Surrogate-model predictions

crystal, theory, remark, work of separation [J/m²]
Pa-3 CuS2(100) on F-43m NbFeSb(110), ML-estimated r²SCAN+rVV10, this method failed a lab check: work of separation, 2.16
LiRhO2(10-14)/TbNiSb(110) junction, ML-estimated r²SCAN+rVV10, -, 2.49
Pm-3m CoGa(110) on Pnnm OsP2(010), ML-estimated r²SCAN+rVV10, this method failed a lab check: work of separation, 2.87
Fm-3m CeO2(110) on Cmc21 HfGeTe4(010), ML-estimated r²SCAN+rVV10, -, 0.4
Ni3S2(01-12)/InP(110) junction, ML-estimated r²SCAN+rVV10, this method failed a lab check: work of separation, 1.42
Ag(001) on S-ended Ti2SC(0001) (211 MAX structure), ML-estimated r²SCAN+rVV10, "this method has passed no lab check, and failed one on pairs that react", 1.63
Mg(10-11)/MoSi2(101) junction, ML-estimated r²SCAN+rVV10, -, 2.31
P6/mmm NbB2(10-11) on I41/amd Sn(100), ML-estimated r²SCAN+rVV10, -, 1.6